Estimates for ideal, clean interfaces

Calculations on Fd-3m NdMg2(100) on P4/mmm NbRu(101) with surrogate r2SCAN+rVV10 yield a W_sep of 2.81 J m⁻².

With surrogate r2SCAN+rVV10, we obtain for the L12 VIr₃ (100)/orthorhombic SrRuO₃ (010) interface a W_sep of 5.25 J m⁻².

With surrogate r2SCAN+rVV10, we obtain for P6/mmm HfB2(0001) on R-3m Bi2Se3(0001) (remark: this method failed a lab check: work of separation) a W_sep of 3 J m⁻².

With surrogate r2SCAN+rVV10, we obtain for the cubic ZrMo₂ (111)/tetragonal YSi₂ (103) interface a W_sep of 3.99 J m⁻².

With surrogate r2SCAN+rVV10, we obtain for the orthorhombic LaRh (001)/tetragonal MgF₂ (100) interface (remark: this method failed a lab check: work of separation) a W_sep of 0.56 J m⁻².

With surrogate r2SCAN+rVV10, we obtain for I-42m Cu2CdSiTe4(001) on P63cm GdInO3(10-10) a W_sep of 0.71 J m⁻².

With surrogate r2SCAN+rVV10, we obtain for Pm-3m NdHg(110) on P63/mmc Ti2AlN(0001) a W_sep of 2.9 J m⁻².

With surrogate r2SCAN+rVV10, we obtain for Pnma ZrGe(001) on P63/mcm Zr5Ge3(10-10) a W_sep of 3.04 J m⁻².

Calculations on the α-Cr₂O₃ (101̄1)/trigonal BaSb₂O₆ (101̄1) interface with surrogate r2SCAN+rVV10 yield a W_sep of 1.14 J m⁻².

Calculations on the cubic PmPo (100)/monoclinic Ag₂SiS₃ (001) interface with surrogate r2SCAN+rVV10 (remark: this method failed a lab check: work of separation) yield a W_sep of 1.2 J m⁻².

Calculations on the Sr (001)/VC (110) interface with surrogate r2SCAN+rVV10 (remark: this method has passed no lab check, and failed one on pairs that react) yield a W_sep of 2.46 J m⁻².

Calculations on P63/mmc Ti2InN(0001) on R-3m Ti8C5(0001) with surrogate r2SCAN+rVV10 yield a W_sep of 5.73 J m⁻².